Task: estimate the ML-DFT (r2SCAN) result for trigonal IrAl₅CaBa₄ in P321.
Answer: estimated band gap with SOC 0.0 eV